Estimates from a network trained on simulations for possibly hypothetical materials:

Compound & Space group & Method & Estimated band gap Eg [eV] \\
\hline
potassium bismuth sulfide KBiS2 & R-3m, No. 166 & ML-HSE & 2.2 \\
Sr3NiTa2O9 & P-3m1 & ML-HSE & 4.7 \\
GeK2Te4Zn & I-42m, No. 121 & ML-HSE & 1.1 \\
Zn7In10Sb14As2 & P-3m1 & ML-HSE & 0.1 \\
C2Ge5N4 & Cmc21, No. 36 & ML-HSE & 3.2 \\
Bi6Ca3IrO18Pt2 & P21/m, No. 11 & ML-HSE & 1.3 \\
RbAlP2S7 & C2 & ML-HSE & 3.5 \\
LuSc3Cl12 & Ama2 & an ML model of an optimally tuned hybrid with spin-orbit coupling & 6.7 \\
PtSnO4 & Pnma & ML-HSE & 3.0 \\
Na5InTe3 & Pnma & ML-DD-RSH-CAM with spin-orbit coupling & 2.3 \\
zirconium zinc platinum oxide Zr2Zn2Pt2O5 & R3m, No. 160 & ML-HSE & 0.0 \\
Ag2GeS3SrTe & P1, No. 1 & ML-HSE & 1.0 \\